{"formula": "Nb5Ru6Ta", "sg": "Immm", "case": "V_Nb^{×}, under niobium-rich conditions", "xc": "ML-DFT (r2SCAN)", "E_f [eV]": 2.00}
{"formula": "K2AgCr2O8·2H2O", "sg": "P-1", "xc": "ML-r²SCAN+U", "incompressibility [GPa]": 29.4}
{"formula": "1L-GaTe supported on Bi(01-12)", "xc": "ML-r²SCAN+rVV10", "work per unit area to rigidly separate the interface [J m-2]": 0.28}
{"formula": "glassy Ta0.56Nb0.37Zr0.07O2.47", "xc": "ML-r²SCAN+rVV10", "remark": "a learned potential made the glass", "gravimetric density [g/cm³]": 6.08}
{"formula": "Co3Se2Sn2", "sg": "R-3m", "case": "V_Co^{×}, under cobalt-rich conditions", "xc": "ML-DFT (r2SCAN)", "E_f [eV]": 0.25}
{"formula": "Sc5CS4", "sg": "I4/mmm", "xc": "ML-DFT (r2SCAN)", "room-temperature resistivity [μΩ cm]": 29.0}
{"formula": "amorphous Ti94Al6 oxynitride with 86% N", "xc": "ML-r²SCAN+rVV10", "remark": "a learned potential made the glass", "energy of formation ΔE_f [eV/atom]": -1.86}
{"formula": "ordered In1.75Ga0.25O3", "sg": "C2/c", "xc": "ML-DFT (r2SCAN)", "E_f [eV/atom]": -1.86}